Estimates from a network trained on simulations for real and hypothetical materials (not calculations).

crystalline V3NiN4 on amorphous SiO2 was studied in ML-r²SCAN (remark: a learned potential made the glass; this method failed a lab check), where its effective work function equals 4.07 eV.

Within ML-r²SCAN, amorphous Ta43Fe24Bi23Ti10 oxide (remark: a learned potential made the glass) is found to have a static dielectric constant of 21.8.

Within ML-r2SCAN with hybrid band edges, amorphous Zr0.8Ba0.2O1.8/Ga2AsP (remark: a learned potential made the glass; this method failed a lab check) is found to have an electron barrier of 1.33 eV.

a (1 1 2)-oriented tetragonal Ca20Ag2Sb15Au3 surface [I-42m, tetragonal] (from the bulk band edges) was studied in ML-r²SCAN, where its ionization potential equals 3.66 eV.

Within ML-r2SCANh, triclinic CaTi6O13 [P-1, triclinic] is found to have a static dielectric constant of 44.6.

Within ML-r²SCAN, a (10-11)-oriented hexagonal Zr4Zn3 surface [P6/mmm, hexagonal] is found to have a work function of 3.75 eV.

triclinic Y3PtAg [P-1, triclinic] was studied in ML-r²SCAN, where its plasma frequency equals 2.13 eV.

Within ML-r²SCAN, Hg2CeSe4 [Pbam] is found to have a hole mass of 1.11 m_e.